Machine-learning estimates (not first-principles results):

GeBAsO6 (P2_12_12_1, no. 19); ML-r2SCAN+rVV10, without spin-orbit coupling, over all directions; CBM effective mass 0.54 m_0
In0.125Ga0.875As0.1875Sb0.8125/InGaP (In content 87.5%) heterojunction (substrate: In0.75Al0.25As(001)); ML-HSE06 with spin–orbit coupling (remark: this method failed a lab check); conduction band step from the first layer to the second layer -0.23 eV
RbF·H2O (Pnma, no. 62); ML-r2SCAN; estimated band gap Eg 6.27 eV
MgLa2CaO5 (I4/mcm, no. 140); ML-r2SCAN+rVV10; shear modulus 61 GPa
ScNiSb (F-43m); ML-HSE06; high-frequency dielectric constant ε∞ 15.5
hafnium germanate (C2/m, no. 12), oxygen self-interstitial; ML-HSE06 (remark: further charges may be stable); charge-state transition level (1+/0) referenced to the VBM 1.52 eV
hexagonal ZnO (10-10) grown on cubic Si (111), fit 2; ML-r2SCAN+rVV10 with HSE06 band edges; valence band step from the substrate to the film -2.15 eV
chromium(III) sulfide (P2_1/m, no. 11), (10-1) facet; ML-r2SCAN; surface energy σ 0.54 J/m2
NaBeN (P21/c), Cu on Be's site; ML-r2SCAN with HSE06 band edges (remark: further charges may be stable); charge-state transition level (0/1-) referenced to the VBM 2.11 eV
amorphous Hf66Ni34 oxynitride with 46% N; ML-r2SCAN+rVV10 (remark: a learned potential made the glass); formation energy -2.31 eV/atom
Cu2MgSiSe4 (Pmn21), Cu migration by the interstitial mechanism, charge: 1, path: the easiest; ML-HSE06 on a learned potential's paths; activation energy for migration 0.21 eV
AuRhSr2 (P2_1/m, no. 11); ML-r2SCAN; estimated band gap Eg 0.00 eV
Pd6Ir4NiFe3Mg2 (P-1, no. 2); ML-r2SCAN; shear modulus 76 GPa
Nb2Se3 on Ga2AsP(110); ML-r2SCAN; interface energy 0.88 J/m2
Rh3AuCe (P-42m, no. 111); ML-r2SCAN; Drude plasma frequency 3.37 eV
Ni2Sc2Si3 (Cmcm, no. 63), interchange of one Ni atom and one Si atom, charge: 0; ML-r2SCAN; close anti-site pair energy 1.34 eV